Estimates, from a fitted model

Here we consider Au3COSc, which has an ML-estimated linear coefficient of thermal expansion of 11.5 ppm/°C.